None of the values below was calculated or measured; each is a machine-learned estimate of what the named method would yield. Some random noise has been added.

If ML-predicted r2SCAN is used for a layer of Cr(110) on a substrate of Sn-terminated 211 MAX-structured Zr2SnC(0001) with S at a dose of 6.1e14 cm^-2 sandwiched between them (remark: not checked against measurements), the resulting relaxed work of separation (cost per unit area of detaching the film, with the impurity on the more favourable face) is 0.3 J/m².
Note that the ML-predicted r2SCAN work of separation (relaxed, with the impurity staying on whichever surface gives the lower energy) for the Pt(111)/Ga2O3(100) (β-gallia type) interface with C at a coverage of 0.75 ML (remark: not checked against measurements) is about 0.03 J/m².
In this work, the work of separation after relaxation for Au(111) bonded to rutile-structured RuO2(100) with an amount of Cr equivalent to 0.15 ML in between (remark: not checked against measurements) at the ML-predicted r2SCAN level is about 0.47 J/m².
In the case of Au(001) on CuAl2-structured Ta2B(101) with 5.4e14 atoms/cm² of S where the two meet (remark: not checked against measurements), the relaxed work of adhesion from ML-predicted r2SCAN is 0.9 J/m².
What does ML-predicted r2SCAN+rVV10 give for the work of adhesion (energy per area to part the interface into relaxed surfaces, leaving the impurity where the energy is lower) of Cu(111) in contact with SrO-terminated cubic perovskite-structured SrTiO3(001) across an interface containing 9.2 Mg atoms per square nanometre (remark: this method failed a lab check: a work of adhesion's change between two substrates)? 1.4 J/m².
For the relaxed work of separation (impurity left on the energetically preferred surface) for Zn(0001) deposited over N at 0.11 monolayer coverage on Ti-terminated 211 MAX-structured Ti2AlC(0001) (remark: not checked against measurements), the ML-predicted r2SCAN value is 2.6 J/m².
If you need the relaxed film-substrate work of separation for the In(101)-on-tungsten carbide-structured MoC(10-11) interface carrying 7.3 O atoms per square nanometre (remark: not checked against measurements), ML-predicted r2SCAN gives about 0.7 J/m².
For reference, the ML-predicted r2SCAN interfacial work of separation (both surfaces relaxed, impurity retained by the one that binds it more strongly) for AgMg(110) deposited over 8.7 F atoms per square nanometre on orthorhombic perovskite-structured LaScO3(100) (remark: not checked against measurements) is 1.1 J/m².
Based on ML-predicted r2SCAN+rVV10, the work of separation (relaxed, with the impurity staying on whichever surface gives the lower energy) for W(110) deposited over 0.91 ML of H on rock salt-structured MgO(110) (remark: this method failed a lab check: a work of adhesion's change between two substrates) is estimated at about 0.93 J/m².
The ML-predicted r2SCAN+rVV10 data give the separation energy per unit area (after relaxation, impurity kept on the side that minimizes the energy) for the Nb(110)-on-S-terminated 211 MAX-structured Ti2SC(0001) interface carrying 9.0 S atoms per square nanometre (remark: this method has passed no lab check, and failed one on pairs that react) as about 0.64 J/m².
For a system consisting of Bi(0001) on tugarinovite-structured MoO2(-101) with 1.62 ML of F where the two meet (remark: this method has passed no lab check, and failed one on pairs that react), the ML-predicted r2SCAN+rVV10 relaxed adhesion energy (work per area to split the interface, minimized over which surface keeps the impurity) is 0.7 J/m².
